Within ML-DD-RSH-CAM, the F vacancy (VF) in Sr$_2$TeF$_2$ (I4/mmm) (remark: further charges may be stable) is found to have a trap level E$_t$ − E$_v$ (0/-1) of 3.34 eV.
Nb on Hf's site in HfSiO4 (I41/amd) was studied in ML-PBE0 (remark: further charges may be stable), where its trap level E$_t$ − E$_v$ (0/-1) equals 5.86 eV.
Within ML-r²SCAN with HSE06 band edges, an O antisite on the N site (ON) in Sr(OCN)$_2$ (C2/c) (remark: further charges may be stable) is found to have a trap level E$_t$ − E$_v$ (0/-1) of 4.60 eV.
A Ta antisite on the Sr site (Ta$_\text{Sr}$) in Sr$_2$TaVO$_6$ (I4/m) was studied in ML-r²SCAN with HSE06 band edges (remark: further charges may be stable), where its trap level E$_t$ − E$_v$ (0/-1) equals 2.71 eV.
The Ir vacancy (VIr) in Sr$_2$NiIrO$_6$ (I4/m) was studied in ML-r²SCAN with HSE06 band edges (remark: further charges may be stable), where its trap level E$_t$ − E$_v$ (0/-1) equals 1.26 eV.
Within ML-HSE06, a S antisite on the Zn site (SZn) in Zn$_2$OS (P$\bar{4}$m2) (remark: further charges may be stable) is found to have a trap level E$_t$ − E$_v$ (0/-1) of 1.80 eV.
An interstitial H atom (H$_\text{i}$) in apatite-type strontium fluorovanadate was studied in ML-r²SCAN with HSE06 band edges (remark: further charges may be stable), where its trap level E$_t$ − E$_v$ (0/-1) equals 4.82 eV.
A Te antisite on the Ga site (TeGa) in SrGa$_2$Te$_4$ (P4/nbm) was studied in ML-r²SCAN+rVV10 with HSE06 band edges (remark: further charges may be stable), where its trap level E$_t$ − E$_v$ (0/-1) equals 1.09 eV.